Estimates, from a fitted model

# ML-estimated refractive index n; ML-estimated relative permittivity; ML-estimated volume per atom V₀ [Å^3]
Co2K2S3O12 (No. 198) is 1.60 6.3 13.1
Mg0.95Cu0.05WO4 is 2.08 12.9 10.9
SrSbF7 is 1.38 5.8 14.8
YbSCl (No. 14) is 2.14 10.4 24
ZrBr4 is 1.98 6.0 33
CuCs2H4Cl4O2 is 1.64 5.4 19.5
Zn(YF3)2Cl2 is 1.60 8.5 15.6
Hg0.4Ni1.6CuP2O8 is 1.81 7.6 11.0
AsCl5 (No. 57) is 1.81 4.63 29
Mg0.1Ba0.9TiGeO5 (No. 14) is 2.00 23.3 13.6
N2H8BaBr6 is 1.76 6.6 17.9
SrAl4W2O13 is 1.96 13.6 11.2
TeH8C2Cl6 is 1.71 4.47 16.4
SiZnF6 is 1.40 5.5 11.4
Ge3Mn0.5Pb4.5O11 is 2.14 19.2 15.9
CdSbS2I is 2.99 39.9 26
Al2BC3N4 is 1.75 4.63 14.2
YCO3 is 1.79 9.7 11.7
SnCa2Se5Cl10 is 1.94 7.8 29
MgK2O2 is 1.65 9.4 17.1
BaNaZn2F7 is 1.47 10.3 13.3
Tl2Ca2S3O12 is 1.67 10.6 14.8
Li4P3ClO13 is 1.50 6.2 11.8
Cs3SbO4 is 1.69 8.2 24
Li2Cu2S3O12 is 1.64 6.7 11.3
InTi2CsO6 (No. 161) is 2.14 34.4 13.9
EuI3 (R-3) is 2.35 7.6 41
GeC2Se2O8F2 (P21/c) is 1.70 6.4 13.6
Mg2PCl is 2.35 13.1 21
Al0.47In0.53N is 2.35 10.3 12.8
Cr7Tl2Sc9O27 is 2.31 24.2 10.6
B4CI6O is 2.12 4.95 30